Machine-learning estimates, not calculations

Crystal & Theory & Remark & Work of separation [J/m²] \\
\hline
zirconium dodecaboride (111) (Fm3̄m) with a ruthenium dioxide (110) (P4₂/mnm) overlayer & ML-predicted r2SCAN+rVV10 & - & 3.01 \\
zinc(0001) (P6₃/mmc) with a SrPd₅(112̄1) (P6/mmm) overlayer & ML-predicted r2SCAN+rVV10 & - & 2.87 \\
strontium(001)/rhombohedral oxyfluoride-structured yttrium oxyfluoride (0001) interface & ML-predicted r2SCAN+rVV10 & this method failed a lab check: a work of adhesion's change between two substrates & 0.51 \\
Zr₃Al₃C₅(0001) (P6₃/mmc) with a TiW(111) (Fd3̄m) [bcc (111)] overlayer & ML-predicted r2SCAN+rVV10 & - & 3.27 \\
silver gallium telluride (110) (I4̄2d) with an arsenic telluride (201) (C2/m) overlayer & ML-predicted r2SCAN+rVV10 & - & 0.25 \\
Sb₂Te₂Se(0001) (R3̄m) with a niobium(110) (Im3̄m) overlayer & ML-predicted r2SCAN+rVV10 & this method failed a lab check: work of separation & 2.11 \\
LaRu₂(111) (Fd3̄m) with a Pd₁₃Te₃(111) (Fd3̄m) overlayer & ML-predicted r2SCAN+rVV10 & - & 3.71 \\
Pm-3m TbHg(111) on Fm-3m K2O(111) & ML-predicted r2SCAN+rVV10 & this method failed a lab check: work of separation & 1.2 \\
krypton difluoride (101) (I4/mmm) with a Co₂MnSn(111) (Fm3̄m) overlayer & ML-predicted r2SCAN+rVV10 & this method failed a lab check: work of separation & 3.95 \\
Ni₃Sn₄(100) (C2/m) with a lead(111) (Fm3̄m) overlayer & ML-predicted r2SCAN+rVV10 & - & 1.94 \\
Pm-3m TbZn(100) on Pm-3n Mo3Si(100) & ML-predicted r2SCAN+rVV10 & - & 4.02 \\
silver oxide (110) (Pn3̄m) with a SrPd₂(111) (Fd3̄m) overlayer & ML-predicted r2SCAN+rVV10 & this method failed a lab check: work of separation & 2.92 \\